Machine-learning estimates, not calculations

crystal & symmetry & system & theory & result \\
\hline
o-HfO2 & Pca21 & Cd_Hf-Sn_Hf associate & ML-estimated HSE & binding energy (positive if they attract) (between neutral defects) 0.28 eV \\
corundum (Al2O3) & - & Sn_Al-V_Al associate & estimated HSE & binding energy (positive if they attract) (Sn_Al(+1) + v_Al(-3) → Sn_Al–v_Al(-2)) 1.73 eV \\
α-quartz SiO2 & P3221 & Se_O-H_i associate & surrogate HSE & binding energy (positive if they attract) (Fermi level at mid-gap) 0.43 eV \\
A-La2O3 & - & Cl_O-Co_i associate & estimated HSE & binding energy (positive if they attract) (Cl_O(0) + Co_i(-1) → Cl_O–Co_i(-1)) 0.47 eV \\
β-Ga2O3 & - & As_O-O_i associate & surrogate HSE & binding energy (positive if they attract) (As_O(+3) + O_i(0) → As_O–O_i(+3)) 2.58 eV \\
beta-Si3N4 & P63/m & P on Si's site next to interstitial Si & surrogate HSE & binding energy (positive if they attract) (Fermi level at the conduction band's bottom) 1.15 eV \\
CaF2 & Fm-3m & Ta_Ca-V_Ca associate & surrogate HSE & binding energy (positive if they attract) (Ta_Ca(+1) + v_Ca(-2) → Ta_Ca–v_Ca(-1)) 0.93 eV \\
HfZrO4 & Pc & Sc_Hf-V_Hf associate, ordered alloy & ML-estimated HSE & binding energy (positive if they attract) (Sc_Hf(-1) + v_Hf(-4) → Sc_Hf–v_Hf(-5)) -0.49 eV \\
hexagonal GaN & - & Fe_Ga-Y_Ga associate & ML-estimated HSE & binding energy (positive if they attract) (Fe_Ga(-1) + Y_Ga(0) → Fe_Ga–Y_Ga(-1)) 0.13 eV \\
wurtzite ZnO & - & La_Zn-Na_i associate & surrogate HSE & binding energy (positive if they attract) (La_Zn(+1) + Na_i(+1) → La_Zn–Na_i(+2)) -0.39 eV \\
2H-WS2 & P63/mmc & Mg on W's site next to Si on S's site & ML-predicted HSE & binding energy (positive if they attract) (Mg_W(-1) + Si_S(0) → Mg_W–Si_S(-1)) 1.07 eV \\
rutile TiO2 & - & Co_i-H_i associate & ML-predicted HSE & binding energy (positive if they attract) (between neutral defects) 0.15 eV \\
wurtzite AlN & - & Li_Al-Co_i associate & surrogate HSE & binding energy (positive if they attract) (Li_Al(-1) + Co_i(+1) → Li_Al–Co_i(0)) 2.94 eV \\
ZnTe & F-43m & C on Te's site next to S on Te's site & ML-predicted HSE & binding energy (positive if they attract) (Fermi level at the conduction band's bottom) 0.02 eV \\
alpha-quartz GeO2 & P3121 & Na on Ge's site next to Sn on Ge's site & ML-HSE & binding energy (positive if they attract) (Na_Ge(0) + Sn_Ge(0) → Na_Ge–Sn_Ge(0)) 0.65 eV \\
cubic Y2O3 & Ia-3 & Cl_i-O_i associate & ML-estimated HSE & binding energy (positive if they attract) (Cl_i(-1) + O_i(-2) → Cl_i–O_i(-3)) -0.16 eV \\
wurtzite BeO & P63mc & Ge on Be's site next to W on Be's site & surrogate HSE & binding energy (positive if they attract) (Ge_Be(-2) + W_Be(-1) → Ge_Be–W_Be(-3)) 1.06 eV \\
cubic In2O3 & - & Zr_In-N_i associate & ML-estimated HSE & binding energy (positive if they attract) (Fermi level at the conduction band's bottom) 1.06 eV \\
diamond-cubic Ge & Fd-3m & O_Ge-Na_i associate & estimated HSE & binding energy (positive if they attract) (O_Ge(-1) + Na_i(+1) → O_Ge–Na_i(0)) 1.09 eV \\
zinc-blende InP & - & Ga_P-Li_i associate & ML-predicted HSE & binding energy (positive if they attract) (between neutral defects) 1.09 eV \\
C & Fd-3m & Al on C's site next to interstitial K & ML-estimated HSE & binding energy (positive if they attract) (Fermi level at mid-gap) 1.25 eV \\
rutile SnO2 & - & Ca_Sn-Ga_Sn associate & ML-predicted HSE & binding energy (positive if they attract) (between neutral defects) 1.13 eV \\
zinc-blende GaAs & F-43m & Al_Ga-Se_As associate & ML-estimated HSE & binding energy (positive if they attract) (between neutral defects) 0.03 eV \\
rhombohedral LaAlO3 & R-3c & Al_O-W_Al associate & ML-HSE & binding energy (positive if they attract) (Al_O(+3) + W_Al(+3) → Al_O–W_Al(+6)) -0.96 eV \\
monoclinic ZrO2 & P21/c & Ba on Zr's site next to Ti on Zr's site & surrogate HSE & binding energy (positive if they attract) (Ba_Zr(-2) + Ti_Zr(-1) → Ba_Zr–Ti_Zr(-3)) 0 eV \\
4H-SiC & - & Al_Si-Al_Si associate & estimated HSE & binding energy (positive if they attract) (Al_Si(-1) + Al_Si(0) → Al_Si–Al_Si(-1)) 0.15 eV \\
diamond cubic Si & - & Se_Si-Na_i associate & ML-predicted HSE & binding energy (positive if they attract) (Se_Si(+1) + Na_i(+1) → Se_Si–Na_i(+2)) -0.21 eV \\
MgO & Fm-3m & Sc_Mg-Zr_Mg associate & ML-predicted HSE & binding energy (positive if they attract) (Fermi level at the valence band's top) -0.85 eV \\
CuAu-I ordered InGaAs2 & P-4m2 & Sr on In's site next to Y on Ga's site, an ordered alloy & surrogate HSE & binding energy (positive if they attract) (between neutral defects) -0.13 eV \\
2H-MoS2 & P63/mmc & Zr on Mo's site next to interstitial H & estimated HSE & binding energy (positive if they attract) (Zr_Mo(-2) + H_i(+1) → Zr_Mo–H_i(-1)) 1.09 eV \\
HfSiO4 & I41/amd & La_Si-Y_Hf associate & ML-HSE & binding energy (positive if they attract) (between neutral defects) 1.17 eV \\
tetragonal SrTiO3 & I4/mcm & Ag_Ti-H_i associate & ML-predicted HSE & binding energy (positive if they attract) (Ag_Ti(-3) + H_i(+1) → Ag_Ti–H_i(-2)) 0.36 eV \\